| Crystal | Space group | System | Method | Remark | Result |
|---|---|---|---|---|---|
| Al4 Co2 In15 Zr12(100) surface | P2/m | - | ML-r2SCAN | - | work function 4.31 eV |
| Na2Li8O5 | P4/nmm | - | ML-r2SCAN | - | mean lattice thermal conductivity with one isotope of each element at 300 K by the Boltzmann equation in r2SCAN 4.3 W/(m K) |
| KNb0.25Ta0.75O3/SrZrO3 heterojunction, pseudomorphic on SrHf0.25Ti0.75O3(001) | - | - | an ML model of a dielectric-dependent hybrid with spin–orbit coupling | this method failed a lab check | hole barrier from the first layer into the second 0.27 eV |
| gadolinium pyrogermanate | P41212 | - | ML-r2SCAN | - | electronic permittivity by r2SCAN 3.62 |
| Bi1 Cs3 Se3(201) surface | P213 | - | ML-r2SCAN+rVV10 | - | surface energy 0.28 J/m2 |
| Ba1 N1 Nb3 O7 | Cm | - | ML-r2SCAN | - | shear modulus 47.7 GPa |
| Ag1 As1 Sr1(10-10) surface | P63/mmc | from the bulk band edges | ML-r2SCAN | - | ionization energy 3.11 eV |
| amorphous 38SiO2–30.4ZnO–22.8HfO2–8.7Ga2O3 (mol%) | - | - | ML-r2SCAN+rVV10 | a learned potential made the glass | density 5.12 g/cm³ |
| Ba1 Be2 Sb2(0001) surface | P-3m1 | - | an ML model of the study of adsorption in HSE06 (starting from r2SCAN's structures) | - | adsorption energy of O by HSE06 -0.32 eV |
| Al3 Pd1 Ta2(0001) surface | R-3m | - | ML-r2SCAN | - | work function 4.32 eV |
| ordered Ge0.5Si0.5O2 | F-43m | neutral O vacancy (VO), oxygen-rich environment | ML-HSE06 | - | defect formation energy 4.34 eV |
| P in Ni at 500 K | - | - | ML-r2SCAN | - | free energy of segregation to grain boundaries -1.06 eV |